the tetragonal WNb2O3(110) surface [P4/mmm] was studied in ML-DFT-PBEsol, where its surface energy equals 2.08 J/m².
Within ML-DFT-r2SCAN, the rhombohedral CoCuS2(11-20) surface [R-3m] is found to have a surface energy of 0.83 J/m².
the cubic CrNaK2Cl6(210) surface [Fm-3m] was studied in ML-r2SCAN+U+rVV10, where its surface energy equals 0.36 J/m².
Within ML-DFT-r2SCAN, the (211) surface of MnCrO4 [P2/c] is found to have a surface energy of 1.00 J/m².
Within ML-DFT-r2SCAN, the (210) surface of SrAuSn [Pnma] is found to have a surface energy of 0.69 J/m².
the orthorhombic RuBa2O6(110) surface [Imm2] was studied in ML-DFT-r2SCAN, where its surface energy equals 0.36 J/m².
Within ML-r2SCAN+rVV10, the CdTm2S4 thiospinel(210) surface is found to have a surface energy of 0.95 J/m².
the triclinic Al36AuB11N48(10-2) surface [P1] was studied in ML-DFT-r2SCAN, where its surface energy equals 1.94 J/m².
Within ML-DFT-r2SCAN, the monoclinic Pd2Na4P4H(010) surface [P2_1/m] is found to have a surface energy of 0.49 J/m².
Within ML-DFT-r2SCAN, the tetragonal RhSnZn8Al4Sc(210) surface [I4/mmm] is found to have a surface energy of 1.00 J/m².
Within ML-DFT-r2SCAN, the (10-10) surface of LiSrP [P63/mmc] is found to have a surface energy of 0.75 J/m².
Within ML-r2SCAN+rVV10, the tetragonal MnMgTe2(001) surface [P-4m2] is found to have a surface energy of 0.60 J/m².